ML estimates (not first-principles results):

According to ML-r2SCAN+rVV10 with HSE06 band edges, Im-3m Ta(110) on P212121 Ag2GeO3(011) (remark: this method failed a lab check) has an electron barrier of -0.2 eV.
According to ML-r2SCAN+rVV10 with HSE06 band edges, Pm-3m Ca3SnO(110) contacted by I41/amd YSi2(001) (remark: this method failed a lab check) has an electron barrier of 0.7 eV.
According to ML-r2SCAN+rVV10 with HSE06 band edges, P6/mmm VB2(10-11) on Pnma CaSnO3(100) (remark: this method failed a lab check) has an electron barrier of 0.3 eV.
At the ML-r2SCAN+rVV10 with HSE06 band edges level, P21/c As2Se3(010) contacted by P-6m2 MoC(10-11) (remark: this method failed a lab check) shows an electron barrier of 1.2 eV.
According to ML-r2SCAN+rVV10 with HSE06 band edges, I-42d CdSiAs2(110) contacted by I4/mmm TiAl3(001) (remark: this method failed a lab check) has an electron barrier of 0.6 eV.
At the ML-r2SCAN+rVV10 with HSE06 band edges level, R-3c LaAlO3(0001) contacted by Cmcm Pd3S(001) (remark: this method failed a lab check) shows an electron barrier of 2.0 eV.
At the ML-r2SCAN+rVV10 with HSE06 band edges level, I-42d ZnCN2(110) contacted by P-62m Pd2Si(10-10) (remark: this method failed a lab check) shows an electron barrier of 2.7 eV.
According to ML-r2SCAN+rVV10 with HSE06 band edges, Cm ScAl3N4(010) [wurtzite (11-20)] contacted by Pm-3m ZrRu(100) (remark: this method failed a lab check) has an electron barrier of 2.3 eV.
At the ML-r2SCAN+rVV10 with HSE06 band edges level, P-31c Ti3O(0001) on Fm-3m GeTe(100) (remark: this method failed a lab check) shows an electron barrier of 0.2 eV.
At the ML-r2SCAN+rVV10 with HSE06 band edges level, R-3m KLaO2(10-14) contacted by P63/mmc Ti3AlC2(0001) (remark: this method failed a lab check) shows an electron barrier of 0.8 eV.
According to ML-r2SCAN+rVV10 with HSE06 band edges, Fm-3m TaN(100) on R3m GeTe(11-20) (remark: this method failed a lab check) has an electron barrier of 0.5 eV.
At the ML-r2SCAN+rVV10 with HSE06 band edges level, C2/c Rb3VO4(001) contacted by Im-3m Fe(110) (remark: this method failed a lab check) shows an electron barrier of 1.7 eV.
According to ML-r2SCAN+rVV10 with HSE06 band edges, I4/mmm Dy2O2Te(101) contacted by Fm-3m Co2FeAl(100) (remark: this method failed a lab check; 4f levels left out) has an electron barrier of 0.4 eV.
According to ML-r2SCAN+rVV10 with HSE06 band edges, R3m Sb2TeSe2(0001) contacted by Cmcm V2B3(010) (remark: this method failed a lab check) has an electron barrier of -0.2 eV.
According to ML-r2SCAN+rVV10 with HSE06 band edges, Pnma PdSi(101) on Pna21 ZnSiN2(100) (remark: this method failed a lab check) has an electron barrier of 2.6 eV.
At the ML-r2SCAN+rVV10 with HSE06 band edges level, P-4m2 Ga2AsP(001) [zincblende (100)] contacted by Immm V3B4(001) (remark: this method failed a lab check) shows an electron barrier of 1.1 eV.